Machine-learning estimates, not calculations

We ran estimated HSE06 on Hf migration by the interstitial mechanism in ZnS (F-43m) (zinc-blende, charge +2) and found that its migration barrier is 1.48 eV. We ran ML-HSE06 on the S_Si-Oᵢ associate in 4H-SiC and found that its association energy (energy released on pairing) for neutral pair from neutral constituents is 2.47 eV.